* film of Co on InAs(110): ML-r2SCAN meta-GGA γ_int 1.7 J m⁻²
* AlN/InxGa1−xN (x = 0.0625) heterojunction grown on AlN(0001): ML-HSE06 + SOC (remark: this method failed a lab check) valence band lineup (AlN measured from In0.0625Ga0.9375N) -1.0 eV
* TiNbCP [P6_3mc]: ML-r2SCAN meta-GGA estimated bandgap 0.0 eV
* K5Na3Mo4O16 [P1], Na-site Eu: ML-r2SCAN with HSE06 band edges (remark: further charges may be stable) (0/1+) donor level above the valence band 5.0 eV
* Na2CdGeO4(100) [I-4]: ML-r2SCAN meta-GGA ionization potential 5.9 eV
* amorphous Sc40Al28Sr20Si12 oxide: ML-HSE06 hybrid DFT (remark: a learned potential made the glass) estimated E_g including tail states 5.3 eV
* B0.58Si0.42O0.6N0.74 glass: ML-r2SCAN meta-GGA (remark: a learned potential made the glass) static k value 5.1
* crystalline Be3Ir on amorphous ZrO2: ML-r2SCAN meta-GGA (remark: a learned potential made the glass; this method failed a lab check) EWF 3.9 eV
* TiSbCO5 [P21/c]: ML-r2SCAN+U electron band mass 5 mₑ
* Zn2ZrTiO6 [I4mm], paired Ti-on-Zr and Zr-on-Ti antisites, charge: 0: ML-r2SCAN meta-GGA ΔE for site exchange of a nearby atom pair -0.3 eV
* ordered Ti0.5Zr0.5Ge [Pmc2_1]: ML-r2SCAN meta-GGA elastic shear modulus 76 GPa
* film of ZnSe(110) (F-43m) on AlInP2(100) (P-4m2) [zincblende (110)]: ML-r2SCAN+rVV10 (remark: this method failed a lab check) interface separation energy 1.7 J m⁻²